These calculated values have been blurred a little, so none is exact

| formula | space group | case | method | remark | result |
|---|---|---|---|---|---|
| HfO2 | Pca21 | C on O's site next to Y on Hf's site | approximate DFT-HSE06 | - | (+/0) level relative to the valence band maximum 3.38 eV |
| zinc-blende AlAs | F-43m | O-C pair (OAs–CAs) | approximate DFT-HSE06 | - | binding energy of the complex for (C(As)–O(As)) (q = -2) formed from C(As) (q = -1) + O(As) (q = -1) (positive if bound) -0.27 eV |
| h-BN | - | Mg-B pair (MgB–BN) | approximate DFT-HSE06 | B_N–Mg_B(+3) may not be converged | (3+/2+) level relative to the valence band maximum 1.04 eV |
| θ-Al2O3 | C2/m | Hf on Al's site next to a vacancy of Al | approximate DFT-HSE06 | at or just beyond a band edge in HSE06 | (2-/3-) level relative to the valence band maximum 6.65 eV |
| baddeleyite (ZrO2) | - | Sr-Al pair (SrZr–AlZr) | approximate DFT-HSE06 | the host may rearrange around Al_Zr–Sr_Zr(-1); the host may rearrange around Sr_Zr(0) | binding energy of the complex for (Al(Zr)–Sr(Zr)) (q = -1) formed from Al(Zr) (q = -1) + Sr(Zr) (q = 0) (positive if bound) 1.17 eV |
| cubic diamond (C) | - | C-N pair (C(i)–N(C)) | approximate DFT-HSE06 | - | binding energy of the complex for neutral pair from neutral constituents (positive if bound) 5.88 eV |
| fcc Pt | - | vacancy-mediated vanadium diffusion on the Pt sublattice | approximate DFT-r2SCAN | In r2SCAN the guest polarises the host, so that the supercell has 14 Bohr magnetons at the lowest form, and 4 at the saddle | 3D migration barrier 1.65 eV |
| Cu2O | Pn-3m | Mg on Cu's site next to a vacancy of O | approximate DFT-HSE06 | Mg_Cu–v_O(0) has rearranged away from the named sites | binding energy of the complex for neutral pair from neutral constituents (positive if bound) 0.36 eV |
| cubic Y2O3 | Ia-3 | vacancy of Y next to interstitial H | approximate DFT-HSE06 | - | binding energy of the complex for neutral pair from neutral constituents (positive if bound) 5.01 eV |
| bixbyite Sc2O3 | - | Al dopant on a Sc site (AlSc) | approximate DFT-HSE06 | - | (0/-) level relative to the valence band maximum 5.16 eV |
| bixbyite In2O3 | Ia-3 | Al on In's site next to Ga on In's site | approximate DFT-HSE06 | - | binding energy of the complex for (Al(In)–Ga(In)) (q = +1) formed from Al(In) (q = +1) + Ga(In) (q = 0) (positive if bound) 0.4 eV |
| 4H-SiC | - | O interstitial (O(i)) | approximate DFT-HSE06 | - | (0/2-) level relative to the valence band maximum 2.12 eV |
| diamond cubic Si | Fd-3m | Sn on Si's site next to interstitial N | approximate DFT-HSE06 | - | binding energy of the complex for neutral pair from neutral constituents (positive if bound) 0.41 eV |
| HfSiO4 | I41/amd | N on O's site next to interstitial H | approximate DFT-HSE06 | - | binding energy of the complex for (N(O)–H(i)) (q = +2) formed from N(O) (q = +1) + H(i) (q = +1) (positive if bound) 0.27 eV |
| garnet Y3Al5O12 | - | interstitial P (P(i)) diffusion, 5+ charge state | approximate DFT-HSE06 | - | 3D migration barrier 3.12 eV |
| ordered Hf0.5Zr0.5O2 | Pc | Ti-C pair (TiHf–CO), an ordered alloy | approximate DFT-HSE06 | the host may rearrange around C_O–Ti_Hf(+6); C_O–Ti_Hf(+6) may not be converged; the host may rearrange around C_O–Ti_Hf(+4) | (6+/4+) level's depth below the conduction band minimum 3.59 eV |
| hexagonal La2O3 | - | O-O pair (O(i)–O(i)) | approximate DFT-HSE06 | the host may rearrange around O_i(+2) | binding energy of the complex for (O(i)–O(i)) (q = +2) formed from O(i) (q = 0) + O(i) (q = +2) (positive if bound) -0.43 eV |
| rutile SnO2 | - | interstitial Sb (Sb(i)) diffusion, 3+ charge state | approximate DFT-r2SCAN | - | migration energy along [1 -1 0] 2.12 eV |
| beta-Ga2O3 | C2/m | N-Li pair (NO–LiGa) | approximate DFT-HSE06 | - | binding energy of the complex for (Li(Ga)–N(O)) (q = +3) formed from Li(Ga) (q = +1) + N(O) (q = +2) (positive if bound) 4.18 eV |
| InGaZnO4 | P2/m | Zn on Ga's site next to a vacancy of Ga, an ordered alloy | approximate DFT-HSE06 | the host may rearrange around Zn_Ga–v_Ga(0); the host may rearrange around v_Ga(0); v_Ga can rearrange into a lower defect | binding energy of the complex for neutral pair from neutral constituents (positive if bound) 0.86 eV |
| 2H-MoS2 | P63/mmc | Re on Mo's site next to Se on S's site | approximate DFT-HSE06 | the donor level of Re_Mo is probably too deep | binding energy of the complex for Fermi energy at mid-gap (positive if bound) -0.11 eV |
| diamond-cubic Ge | - | interstitial C (C(i)) diffusion, neutral charge state, unpaired electrons: 2 | approximate DFT-HSE06 | - | 3D migration barrier 0.59 eV |
| bulk 2H-WSe2 | - | interstitial Zn (Zn(i)) diffusion, 2+ charge state | approximate DFT-r2SCAN | - | migration barrier within the (0 0 1) plane 0.37 eV |
| α-SnO | P4/nmm | H-Y pair (H(i)–Y(Sn)) | approximate DFT-HSE06 | - | binding energy of the complex for (Y(Sn)–H(i)) (q = 0) formed from Y(Sn) (q = +1) + H(i) (q = +1) + 2 e⁻ (positive if bound) 1.95 eV |